ML-r2SCAN+rVV10 gives an AuIn2(111) contact to monolayer BiOCl an unrelaxed W_sep of 0.27 J/m2.

ML-r2SCAN+rVV10 gives a NiTe2 contact to monolayer WSe2 an unrelaxed W_sep of 0.30 J/m2.

ML-r2SCAN+rVV10 gives monolayer HfS2 on Tl(0001) an unrelaxed W_sep of 0.56 J/m2.

ML-r2SCAN+rVV10 gives a NbC(100) contact to monolayer BiOBr an unrelaxed W_sep of 0.45 J/m2.

ML-r2SCAN+rVV10 predicts that a Mg(0001) contact to monolayer BiOCl has an unrelaxed W_sep of 0.33 J/m2.

ML-r2SCAN+rVV10 gives a ZrN(100) contact to monolayer GaSe an unrelaxed W_sep of 1.21 J/m2.

ML-r2SCAN+rVV10 gives a NiTe2 contact to monolayer InSe an unrelaxed W_sep of 0.27 J/m2.

ML-r2SCAN+rVV10 gives a Ti2CCl2 contact to monolayer MoSi2N4 an unrelaxed W_sep of 0.29 J/m2.

ML-r2SCAN+rVV10 gives a graphite contact to monolayer PbI2 an unrelaxed W_sep of 0.21 J/m2.

ML-r2SCAN+rVV10 predicts that monolayer MoSSe (S side down) on Al(110) has an unrelaxed W_sep of 0.75 J/m2.

ML-r2SCAN+rVV10 gives an Au(111) contact to monolayer SnSe2 an unrelaxed W_sep of 0.79 J/m2.

ML-r2SCAN+rVV10 predicts that monolayer BiOBr on NbSe2 has an unrelaxed W_sep of 0.23 J/m2.

ML-r2SCAN+rVV10 gives a Pd(100) contact to monolayer GaS an unrelaxed W_sep of 1.33 J/m2.

ML-r2SCAN+rVV10 predicts that an Os(0001) contact to monolayer GeS has an unrelaxed W_sep of 2.40 J/m2.

ML-r2SCAN+rVV10 predicts that a Mo(110) contact to monolayer WSSe (Se side down) has an unrelaxed W_sep of 1.35 J/m2.

ML-r2SCAN+rVV10 predicts that a W(110) contact to monolayer SnS2 has an unrelaxed W_sep of 7.60 J/m2.

ML-r2SCAN+rVV10 gives a Ru(10-11) contact to monolayer BiOBr an unrelaxed W_sep of 0.65 J/m2.

ML-r2SCAN+rVV10 predicts that a Co(0001) contact to monolayer SnSe2 has an unrelaxed W_sep of 3.30 J/m2.

ML-r2SCAN+rVV10 gives a Sb(0001) contact to monolayer BiOI an unrelaxed W_sep of 0.23 J/m2.

ML-r2SCAN+rVV10 predicts that a Rh(111) contact to monolayer SnO has an unrelaxed W_sep of 2.33 J/m2.

ML-r2SCAN+rVV10 gives a Cu(111) contact to monolayer ZrS2 an unrelaxed W_sep of 1.16 J/m2.

ML-r2SCAN+rVV10 predicts that a Cu(111) contact to monolayer ZrS3 has an unrelaxed W_sep of 1.50 J/m2.

ML-r2SCAN+rVV10 gives monolayer ZrS3 on Cu(100) an unrelaxed W_sep of 2.07 J/m2.

ML-r2SCAN+rVV10 gives a Td-WTe2 contact to monolayer GaSe an unrelaxed W_sep of 0.23 J/m2.